ML estimates for materials that may not exist (not first-principles results):

When Ag2Cu2US4 in C2/m, monoclinic is calculated with ML-r2SCAN shifted to the HSE06 gap, the onset of direct absorption at 10 per μm is 2.43 eV.
We ran ML-r2SCAN shifted to the HSE06 gap on LiMg4Sb3O12 in Im-3m, cubic and found that its onset of direct absorption at 10 per μm is 5.31 eV.
We ran ML-r2SCAN shifted to the HSE06 gap on K2Ru(NH3)Cl5 in P21, monoclinic and found that its onset of direct absorption at 10 per μm is 3.35 eV.
When KMgZrF7 in Cmcm, orthorhombic is calculated with ML-r2SCAN shifted to the HSE06 gap, the onset of direct absorption at 10 per μm is 9.11 eV.
When GaRhTaO6 in P42nm, tetragonal is calculated with ML-r2SCAN shifted to the HSE06 gap, the onset of direct absorption at 10 per μm is 1.84 eV.
When Ca5Si6O17·6H2O in Cm, monoclinic is calculated with ML-r2SCAN+rVV10 shifted to the HSE06 gap, the onset of direct absorption at 10 per μm is 8.17 eV.
When AuCuPtS3 in P-31m is calculated with ML-r2SCAN shifted to the HSE06 gap, the onset of direct absorption at 10 per μm is 1.72 eV.
When K3Bi6SbAs2O18 in Cc, monoclinic is calculated with ML-r2SCAN shifted to the HSE06 gap, the onset of direct absorption at 10 per μm is 4.38 eV.
When Cs6KSnI3Cl6 in C2/m is calculated with ML-r2SCAN+rVV10 shifted to the HSE06 gap, the onset of direct absorption at 10 per μm is 4.29 eV.
When B6As in Cmcm is calculated with ML-r2SCAN shifted to the HSE06 gap, the onset of direct absorption at 10 per μm is 4.74 eV.
We ran ML-r2SCAN+rVV10 shifted to the HSE06 gap on AgSnAlTe3 in P21/m, monoclinic and found that its onset of direct absorption at 10 per μm is 1.79 eV.
When KSn2CrF8 in R-3, rhombohedral is calculated with ML-r2SCAN+U shifted to the HSE06 gap, the onset of direct absorption at 10 per μm is 4.83 eV.
When C15H14BrN in Cc is calculated with ML-r2SCAN+rVV10 shifted to the HSE06 gap, the onset of direct absorption at 10 per μm is 4.21 eV.
When BaPdS3 in P63/mmc, hexagonal is calculated with ML-r2SCAN shifted to the HSE06 gap, the onset of direct absorption at 10 per μm is 1.83 eV.
When CsNa2BS3 in Pnma, orthorhombic is calculated with ML-r2SCAN shifted to the HSE06 gap, the onset of direct absorption at 10 per μm is 4.57 eV.
We ran ML-r2SCAN+rVV10 shifted to the HSE06 gap on CsCrP2TeS6 in C2, monoclinic and found that its onset of direct absorption at 10 per μm is 3.17 eV.
When Mg32OTe31 in P-43m is calculated with ML-r2SCAN+rVV10 shifted to the HSE06 gap, the onset of direct absorption at 10 per μm is 3.81 eV.
We ran ML-r2SCAN+rVV10 shifted to the HSE06 gap on C15H12N2O in P-1 and found that its onset of direct absorption at 10 per μm is 3.65 eV.
When HgAcTlTe4 in I-4, tetragonal is calculated with ML-r2SCAN+rVV10 shifted to the HSE06 gap, the onset of direct absorption at 10 per μm is 1.68 eV.
We ran ML-r2SCAN shifted to the HSE06 gap on Rb2K2ZrPo4 in I41/acd, tetragonal and found that its onset of direct absorption at 10 per μm is 2.49 eV.
We ran ML-r2SCAN+U shifted to the HSE06 gap on Ni5GeO4(BO3)2 in Pmc21, orthorhombic and found that its onset of direct absorption at 10 per μm is 4.92 eV.
We ran ML-r2SCAN shifted to the HSE06 gap on Be3CoN3 in P63/m, hexagonal and found that its onset of direct absorption at 10 per μm is 2.12 eV.
We ran ML-r2SCAN shifted to the HSE06 gap on Li2Cd3(SO3)4 in P-1 and found that its onset of direct absorption at 10 per μm is 5.80 eV.
We ran ML-r2SCAN+rVV10 shifted to the HSE06 gap on K2Rb2AlRhO6 in C2, monoclinic and found that its onset of direct absorption at 10 per μm is 2.15 eV.
When C18H30N4P8S2 in P-1, triclinic is calculated with ML-r2SCAN+rVV10 shifted to the HSE06 gap, the onset of direct absorption at 10 per μm is 4.05 eV.
When MnCr3O6 in P21, monoclinic is calculated with ML-r2SCAN shifted to the HSE06 gap, the onset of direct absorption at 10 per μm is 3.22 eV.
We ran ML-r2SCAN+rVV10 shifted to the HSE06 gap on C8H8Br2ZnN2S2 in P-1 and found that its onset of direct absorption at 10 per μm is 4.13 eV.
We ran ML-r2SCAN+rVV10 shifted to the HSE06 gap on (C6H10O4N2)F2 in P-1, triclinic and found that its onset of direct absorption at 10 per μm is 5.94 eV.
When Be5Al2FeTe6Pt in P3m1, trigonal is calculated with ML-r2SCAN shifted to the HSE06 gap, the onset of direct absorption at 10 per μm is 2.30 eV.
When Cd2RuCl6 in R-3 is calculated with ML-r2SCAN+rVV10 shifted to the HSE06 gap, the onset of direct absorption at 10 per μm is 4.62 eV.
When Sr2MnCl6 in C2/m is calculated with ML-r2SCAN shifted to the HSE06 gap + SOC, the onset of direct absorption at 10 per μm is 6.37 eV.
When K3Ba2NpO6 in C2/m, monoclinic is calculated with ML-r2SCAN shifted to the HSE06 gap, the onset of direct absorption at 10 per μm is 5.34 eV.